# Neural-network predictions (not simulated directly)

Compound; Symmetry; System; Method; Remark; Result
monoclinic calcium barium oxide (CaBa2O3); Pm; -; ML-r2SCAN meta-GGA; -; estimated band gap Eg 2.87 eV
orthorhombic intermetallic Ti3Pt3Zn2; Immm; -; ML-r2SCAN meta-GGA; -; estimated band gap Eg 0.00 eV
monoclinic Ga2S3 (gallium sesquisulfide); Cc; S_Ga; ML-HSE06 hybrid DFT; further charges may be stable; (0/1-) level relative to the valence band maximum 0.97 eV
Zr3Ti on amorphous HfO2; -; -; ML-r2SCAN meta-GGA; a learned potential made the glass; unrelaxed work of separation 3.86 J/m²
non-crystalline Ti0.56Hf0.31N0.04H0.09 (density 2.044 g/cm³); -; -; ML-r2SCAN+rVV10; a learned potential made the glass; E 93 GPa
tetragonal nickel nitride (Ni3N2); I4/mmm; -; ML-r2SCAN meta-GGA; -; shear modulus G 86 GPa
hexagonal calcium gadolinium aluminum oxide (CaGd3Al2O8); P63; -; ML-r2SCAN+U, with HSE06's ε∞; -; static εr 18.4
Ge/Si0.3125Ge0.6875 on GaAs(110); -; -; ML-HSE06+SOC; this method failed a lab check; valence-band offset (Ge minus Si0.3125Ge0.6875) 0.21 eV
film of HfO2(101) (P42/nmc) on Ta3N5(001) (Cmcm); -; -; ML-r2SCAN+rVV10; this method failed a lab check; work of separation 2.19 J/m²
monoclinic MgV2O6 (magnesium metavanadate); C2/m; (20-1) slab, from the bulk band edges; ML-r2SCAN+U; -; valence band maximum below the vacuum level 9.62 eV
monoclinic magnesium rhodium selenide (Mg2Rh2Se5); Pm; -; ML-r2SCAN meta-GGA; -; static εr 17.0
monoclinic Ca5Si2N6; C2/m; Li_Ca; ML-HSE06 hybrid DFT; further charges may be stable; (0/1-) level relative to the valence band maximum 0.35 eV